Machine-learning estimates, not calculations

Crystal & Method & Remark & Work of separation W$_{sep}$ [J/m2] \\
\hline
MoC(10$\bar{1}$0) [P$\bar{6}$m2]/CaSnO$_{3}$(0001) [R$\bar{3}$] stack & ML-r2SCAN+rVV10 & this method failed a lab check: work of separation & 0.7 \\
Fm-3m ErAs(100) on Fm-3m ThGe(100) & ML-r2SCAN+rVV10 & - & 1.3 \\